Estimated by a model fitted to DFT

According to ML-estimated r2SCAN+rVV10, a HfC(100) (Fm3̄m)/CrN(100) (Fm3̄m) stack (remark: this method failed a lab check: work of separation) has a W_sep of 1.49 J/m2.
At the ML-estimated r2SCAN+rVV10 level, a PtGe(001) (Pnma)/NaHF₂(011̄2) (R3̄m) stack (remark: this method failed a lab check: work of separation) shows a W_sep of 0.3 J/m2.
At the ML-estimated r2SCAN+rVV10 level, a TaB(001) (Cmcm)/BaHCl(101) (P4/nmm) stack (remark: this method failed a lab check: work of separation) shows a W_sep of 1.33 J/m2.
At the ML-estimated r2SCAN+rVV10 level, a LaCu₂(0001) (P6/mmm)/PbS(111) (Fm3̄m) stack (remark: this method failed a lab check: work of separation) shows a W_sep of 2 J/m2.
According to ML-estimated r2SCAN+rVV10, a LaFeO₃(100) (Pnma)/CuInSe₂(110) (I4̄2d) stack has a W_sep of 1.15 J/m2.
At the ML-estimated r2SCAN+rVV10 level, a TaB₂(0001) (P6/mmm)/Ca₂V₂O₇(100) (P1̄) stack (remark: this method failed a lab check: work of separation) shows a W_sep of 2.37 J/m2.
According to ML-estimated r2SCAN+rVV10, a NbAs₂(201̄) (C2/m)/Ti₄O₅(001) (I4/m) stack has a W_sep of 2.23 J/m2.
According to ML-estimated r2SCAN+rVV10, a Pt₂Si(112) (I4/mmm)/PdF₄(110) (Fdd2) stack (remark: this method failed a lab check: work of separation) has a W_sep of 2.58 J/m2.